| Crystal | Method | Remark | Predicted optical band gap E_g from the Tauc plot [eV] |
|---|---|---|---|
| Sn0.51B0.27Zn0.22O1.65 glass | ML-r2SCAN with HSE06's shift | a learned potential made the glass; this method failed a lab check | 2.82 |
| Ge0.48Te0.4Se0.12 glass | ML-r2SCAN with HSE06's shift | a learned potential made the glass; this method failed a lab check | 0.42 |
| La0.49B0.22Ta0.15Y0.14O1.65 glass | ML-r2SCAN with HSE06's shift | a learned potential made the glass; this method failed a lab check | 5.29 |
| Si0.63Al0.2P0.17O1.98 glass | ML-r2SCAN with HSE06's shift | a learned potential made the glass; this method failed a lab check | 7.28 |
| La0.37Ti0.36Hf0.27O1.81 glass | ML-r2SCAN with HSE06's shift | a learned potential made the glass; this method failed a lab check | 4.53 |
| aluminum silicon hafnium oxynitride glass (Si/(Al+Si+Hf) = 0.16, Hf/(Al+Si+Hf) = 0.05, N/(N+O) = 0.5) | ML-r2SCAN with HSE06's shift | a learned potential made the glass; this method failed a lab check | 4.42 |
| Y0.47Si0.41Al0.12O1.7 glass | ML-r2SCAN with HSE06's shift | a learned potential made the glass; this method failed a lab check | 6.20 |
| Sc0.5Y0.41Ta0.09O1.59 glass | ML-r2SCAN with HSE06's shift | a learned potential made the glass; this method failed a lab check | 5.20 |